Approximate values: calculated results with some random noise added.

Going by approximate r²SCAN (VASP, relaxed, k points: 4), the change in electron barrier height (ΔΦB,n) for the As-doped a-Ti0.50(Si,Ge)0.50/Si0.5Ge0.5 contact (sample 22, dopant on Ge site 3 in plane 5, with 2 Ge and 2 Si neighbors) should be -0.88 eV.
Turning to the TaGe2/SiGe (110) interface, the approximate r²SCAN with HSE06 band edges n-type SBH amounts to 0.5 eV.
Using approximate r²SCAN, we find that the energy barrier for three-dimensional migration for diffusion of interstitial C in bcc tantalum metal is about 1.69 eV.
Result for the hexagonal AuSn (0001)/M-GdNbO4 (010) interface (remark: this method failed a lab check: a barrier's change between two metals on one substrate; 4f levels left out), approximate r²SCAN+rVV10 with HSE06 band edges level, n-type SBH: about 1.0 eV.
Here the valence band offset (MoSSe relative to PtTeSe) for PtTeSe on MoSSe (remark: this method failed a lab check: barrier for holes) is given by approximate r²SCAN+rVV10 with HSE06 band edges as 0.10 eV.
